Formula	Space group	Case	Theory	E_vac − E_VBM [eV]
Na2SO4	Fd-3m	(100) surface	ML-DFT-r2SCAN	6.4